{"compound": "Sc4C3(100) with a Zr5Te4(100) overlayer", "method": "ML-r2SCAN+rVV10 with HSE06 band edges", "remark": "this method failed a lab check", "electron barrier [eV]": 0.7}
{"compound": "AgGaS2(110) with a TaN(10-10) [P-62m] overlayer", "method": "ML-r2SCAN+rVV10 with HSE06 band edges", "remark": "this method failed a lab check", "electron barrier [eV]": 0.6}
{"compound": "AlN(11-20) with a Ti5Si3(10-10) overlayer, fit 2", "method": "ML-r2SCAN+rVV10 with HSE06 band edges", "remark": "this method failed a lab check", "electron barrier [eV]": 2.3}
{"compound": "Ca2SiO4(100) with a TiSi(110) overlayer", "method": "ML-r2SCAN+rVV10 with HSE06 band edges", "remark": "this method failed a lab check", "electron barrier [eV]": 1.9}
{"compound": "orthorhombic perovskite BaTiO3(010) with a Ru5Si3(110) overlayer", "method": "ML-r2SCAN+rVV10 with HSE06 band edges", "remark": "this method failed a lab check", "electron barrier [eV]": 0.2}
{"compound": "Ga2AsP(100) [zincblende (110)] with a Re(0001) overlayer", "method": "ML-r2SCAN+rVV10 with HSE06 band edges", "remark": "this method failed a lab check", "electron barrier [eV]": 0.7}
{"compound": "Fm-3m Ag(111) on P42/mnm SnO2(101), fit 2", "method": "ML-r2SCAN+rVV10 with HSE06 band edges", "remark": "this method failed a lab check", "electron barrier [eV]": 0.0}
{"compound": "PrOI(001) with a PdCoO2(01-15) overlayer", "method": "ML-r2SCAN+rVV10 with HSE06 band edges", "remark": "this method failed a lab check; 4f levels left out", "electron barrier [eV]": 1.5}